1. V9CuPtAu4 [Cm]: ML-r²SCAN bulk modulus (K) 147 GPa